Surrogate-model predictions:

Within ML-r2SCAN, Ba4KSb3O12 in Im-3m is found to have a formation energy of -2.3 eV per atom.

The (101) face of ZnBeTe2 in I-42d (from the bulk band edges) was studied in ML-r2SCAN+rVV10, where its ionization potential equals 5.6 eV.

Within ML-HSE06 with spin–orbit coupling, the junction between Si1−xSnx (x = 0.125) and Si1−xSnx (x = 0.09375), coherently strained to (001)-oriented Ge (remark: this method failed a lab check) is found to have a hole barrier from the first layer into the second of 0.0 eV.

Within ML-HSE06, As7PH13C7S in P-1 is found to have a predicted band gap of 2.8 eV.

Within ML-r2SCAN+rVV10, Sc5GeTe4 in C2/m is found to have a formation energy of -1.3 eV per atom.

The B_P + P_B antisite pair in Nb2BP in Pmmn (charge: 0) was studied in ML-r2SCAN, where its energy to exchange two nearby atoms equals 2.8 eV.

amorphous La48Al45B7 oxide was studied in ML-r2SCAN+rVV10 (remark: a learned potential made the glass), where its Young's modulus equals 88 GPa.

Within ML-r2SCAN+rVV10 with HSE06 band edges, 1L-MoSe2 contacted by Pd(110) (remark: this method failed a lab check) is found to have an electron barrier of 1.0 eV.

Within ML-HSE06, the (10-10) face of Lu2O2CN2 in P-3m1 (from the bulk band edges) is found to have an ionization potential of 6.6 eV.

Within ML-r2SCAN, the (101) face of AlRh3 in I4/mcm is found to have a work function of 4.8 eV.

PdNiY2 in P2_1/m was studied in ML-PBEsol, where its resistivity at 300 K equals 22 μΩ cm.

A neutral copper vacancy (V_Cu) in Cu2NbP2 in P-3m1 (Cu-rich conditions) was studied in ML-r2SCAN, where its formation energy equals 0.2 eV.

the junction between AlAs1−xSbx (x = 0.5) and In0.875Al0.125As0.1875P0.8125, coherently strained to (001)-oriented In0.9375Al0.0625P was studied in ML-HSE06 with spin–orbit coupling (remark: this method failed a lab check), where its electron barrier from the first layer into the second equals -0.5 eV.

Within ML-r2SCAN, AlIrLa2 in P2_1/m is found to have a predicted band gap of 0.0 eV.

CdB4O7 in Imm2 was studied in ML-HSE06, where its electronic permittivity equals 3.2.

Within ML-r2SCAN, amorphous Nb26.9B2.3O70.8 (remark: a learned potential made the glass) is found to have a static dielectric constant of 23.